Estimates, from a fitted model

Columns: ML-estimated lattice thermal conductivity [W/(m K)]; ML-estimated thermal conductivity [W/(m K)]; ML-estimated formation enthalpy [eV/atom]
CoBiO is 4.76 7.6 -0.70
Eu0.96Fe4P10.746N1.194 is 8.8 7.0 -0.57
ordered SnTe0.5Se0.5 (No. 160) is 0.82 0.83 -0.37
SnOSb is 3.75 5.2 -0.9
MgTi0.99Hf0.01Ni2Sb2 is 3.12 3.61 -0.60
La2Te5 is 1.81 18.7 -1.3
AgBiO2 is 3.16 1.75 -0.8
SrLiBi (No. 62) is 1.91 2.12 -0.9
GaAs0.51Sb0.49 is 14.5 13.0 -0.30
NaBaN is 2.13 1.80 -0.36
Fe2TaV is 15.8 16.3 -0.14
CuIn0.7Al0.3Te2 is 3.71 2.51 -0.37
P4mm SmPt3B0.87Si0.13 is 3.76 21.8 -0.9
NbGaRu2 is 6.4 7.6 -0.56
In2CuSe4 is 3.44 2.47 -0.55
EuAgAsP2 is 1.46 1.63 -0.65